A machine-learned model estimated all of the following values to approximate the stated functional; they are not calculations or measurements. Some random noise has been added.

In ML-predicted HSE06, the binding energy (cost of moving the two defects far apart, all species neutral) associated with InGaZnO4 containing a single Si atom replacing Zn and a single P atom replacing O as nearest neighbours is 1.8 eV.
With ML-predicted r2SCAN, the segregation energy per atom (most stable interface position minus a position inside the semiconductor) for the Mo_i defect at the boundary between Si(001) and a film of VGe2 (CrSi2 type) (remark: an idealized interface) is about -1.97 eV.
In ML-predicted r2SCAN, the energy of segregation (dopant at the optimal interface site minus dopant in the semiconductor) associated with Se at a site normally held by Ge sitting between the TaSi2 film and the Ge(110) surface (remark: an idealized interface) is about -2.28 eV.
If you need the neutral-state binding energy for the Cl interstitial and an interstitial Al atom side by side in Si (Fd-3m), ML-predicted HSE06 gives about 0.9 eV.
[ML-predicted r2SCAN] The best-site segregation energy (interface minus semiconductor interior) for substitutional Mg on the Ge site at the buried interface of Gd3Si5-covered Ge(111) (remark: an idealized interface) is -0.8 eV.
Evaluating the defect-pair binding energy for a complex of substitutional In on the Ge site and substitutional Zr on the Ge site at nearest-neighbour separation in germanium (remark: all defects neutral) with ML-predicted HSE06 gives -0.2 eV.
Note on Al on the Si sublattice at the Si(110) face beneath a layer of Y (hcp) (remark: an idealized interface): solute segregation energy (energy with the dopant at its preferred interface site less that with it in the semiconductor) with ML-predicted r2SCAN is -0.5 eV.
The pair stabilization energy (energy saved by combining two neutral defects into a neutral complex) obtained with ML-predicted HSE06 for the nearest-neighbour pair of Ca occupying one Al site and the N interstitial in AlAs is 0.8 eV.
For reference, the ML-predicted r2SCAN dopant segregation energy for the Zr_i defect at the interface of Si(110) with an overlayer of Zr5Te4 (remark: an idealized interface) is -3.21 eV.
What does ML-predicted HSE06 give for the pair dissociation energy (energy needed to split the neutral pair into isolated neutral defects) of one Li atom in place of a host Si atom as a nearest neighbour of the W_Si substitutional defect in SiGe (F-43m)? 0.50 eV.
Note on the Eu (bcc)/Si(001) heterointerface hosting the O_i defect (remark: an idealized interface): best-site segregation energy (interface minus semiconductor interior) with ML-predicted r2SCAN is -1.9 eV.
At the ML-predicted HSE06 level, the pair stabilization energy (energy saved by combining two neutral defects into a neutral complex) for one Hf atom adsorbed on the sheet adjacent to an extra Ni atom on the monolayer in monolayer WSe2 is 2.0 eV.
We consider an overlayer of Ir(001) on rock salt-type VN(110) with 6.3 N atoms per square nanometre at the buried interface (remark: this method has passed no lab check, and failed one on pairs that react), for which the ML-predicted r2SCAN+rVV10 impurity-modified work of separation is 2.7 J/m².
For the neutral-state binding energy for the Mn_i defect directly beside the Cl_i defect in rhombohedral LaAlO3, the ML-predicted HSE06 value is about 4.24 eV.
